These calculated values have been blurred a little, so none is exact.

For orthorhombic GdScO3(001) on top of orthorhombic Sc2Te3(001), the work of separation W_sep at the approximate r2SCAN+rVV10 level of theory is about 1.0 J/m2.
With exchange and correlation described by approximate r2SCAN, the segregation energy relative to bulk germanium for the Ge/Si(001) heterojunction with Li incorporated interstitially at the interface (0.84×10¹⁴ atoms/cm²) is -0.11 eV.
Turning to the Mo Σ13(510) GB + C_i (site 1), the approximate r2SCAN (VASP, on a learned potential's structure, cutoff ev: 450, mesh ang: 32, semicore: True) grain boundary segregation energy per defect amounts to -2.18 eV.
Checked the approximate r2SCAN with hybrid band edges valence band step from the insulator to the semiconductor for GaAs with an amorphous B2O3 overlayer (remark: a learned potential made the glass; this method failed its lab check) and got 5.23 eV.
Q: What is the approximate r2SCAN unrelaxed interfacial separation energy per unit area for crystalline ZrAlN2 on an amorphous HfSiO4 substrate, interfacial oxygen 7 nm⁻² (remark: a learned potential made the glass)? A: 3.4 J/m2.
For Pt migration by the interstitial mechanism in Ga2O3 (C2/m, β-phase, charge 0), the approximate r2SCAN activation barrier for migration along the (2 0 -1) plane (upper bound) is 2.04 eV.
With the approximate r2SCAN functional, the ΔE_seg (deepest site) for Ru with Re in solid solution (800 K) works out to about -0.19 eV.
The predicted conduction band step from the substrate to the film for orthorhombic InPO4(011) on rhombohedral LaAlO3(01-12), using approximate r2SCAN+rVV10 with HSE06 band edges, is -2.16 eV.
The approximate r2SCAN prediction for the grain boundary segregation energy per defect of a (21-30) Ru GB with O solute in interstitial void 1 is -1.88 eV.
The segregation energy relative to bulk silicon for the Si/Si0.75Ge0.25(001) heterojunction with O incorporated interstitially at the interface (1.66×10¹⁴ atoms/cm²) (remark: the alloy is an ordered stand-in; a nearly equal site gives another shift), according to approximate HSE06, is -0.02 eV.
The table lists the approximate r2SCAN (VASP, relaxed) ΔSBH for electrons for the carbon impurity in an open-volume site of an amorphous Ti0.33Si0.67 contact film on silicon (site 1, empty coordination shell, sample 4) as -0.15 eV.
If you need the conduction band step from the substrate to the film for Ia-3 Lu2O3(100) on P41212 SiO2(001), approximate r2SCAN+rVV10 with HSE06 band edges gives -0.74 eV.
Approximate r2SCAN relative energy when substituting for Ga in the first GaAs atomic layer (main interface site = 0) for Mn_Al or Mn_Ga at the Al0.25Ga0.75As/GaAs(001) interface (1.56×10¹⁴ atoms/cm²): -0.03 eV.
The entry for the SrFI/HfSe2 vdW heterojunction records the approximate r2SCAN+rVV10 with HSE06 band edges conduction band step from the bottom layer to the top layer as about 2.67 eV.
Density functional theory with approximate HSE06 puts the E(solute in Ge) − E(solute in Si0.25Ge0.75) for the Ge/Si0.25Ge0.75(001) heterojunction with an interfacial Ge or Si atom replaced by S (1.59×10¹⁴ atoms/cm²) (remark: the alloy is an ordered stand-in) at 0.2 eV.
The approximate r2SCAN bulk-to-interface segregation energy ΔE_seg (Si0.25Ge0.75 bulk reference) for the Ge/Si0.25Ge0.75(001) heterojunction with Br incorporated interstitially at the interface (0.79×10¹⁴ atoms/cm²) (remark: the alloy is an ordered stand-in) is about 0.0 eV.
For the bulk-to-interface segregation energy ΔE_seg (GaN bulk reference) for the S-on-N substitutional defect at the interface of AlN on (0001)-oriented GaN (2.85×10¹⁴ atoms/cm²), the approximate r2SCAN value is 0.1 eV.
